Estimates for ideal, clean interfaces

Crystal; Functional; Remark; Work of separation W_sep [J m⁻²]
Mo (110) on a TlBiS2 (10-14) substrate; ML-estimated r2SCAN+rVV10; this method failed a lab check: work of separation; 2.78